Properties predicted by machine learning for materials that may not exist:

We ran ML-DFT-r2SCAN on Ge7Hf3Ni (space group Cmcm) and found that its universal anisotropy index is 0.179.
When Hg2Pd3Se2 (space group R-3m) is calculated with ML-DFT-r2SCAN, the universal anisotropy index is 1.06.
We ran ML-DFT-r2SCAN on HfK4Mg3O16Se4 (space group P-1) and found that its universal anisotropy index is 0.70.
We ran ML-DFT-r2SCAN on Cu3Ag5RhCl6F8 (space group P3m1) and found that its universal anisotropy index is 0.92.
We ran ML-DFT-r2SCAN on Tm3Mn3Ga2P (space group P4/mmm) and found that its universal anisotropy index is 0.31.
When Cr2HgS4 (space group Fd-3m) is calculated with ML-r2SCAN+U, the universal anisotropy index is 0.52.
We ran ML-DFT-r2SCAN on AlAs4Au2Zn (space group I-42m) and found that its universal anisotropy index is 1.60.
We ran ML-DFT-r2SCAN on C6CrCs2N6Na (space group P21/c) and found that its universal anisotropy index is 1.40.
We ran ML-DFT-r2SCAN on AgSb2Sc (space group P4/nmm) and found that its universal anisotropy index is 0.62.
We ran ML-DFT-r2SCAN on Bi4Mo5 (space group I4/m) and found that its universal anisotropy index is 2.9.
When Ir3La3Li (space group Imm2) is calculated with ML-DFT-r2SCAN, the universal anisotropy index is 1.48.
We ran ML-DFT-r2SCAN on Y6Zr4Ta3V3W2 (space group P3m1) and found that its universal anisotropy index is 0.239.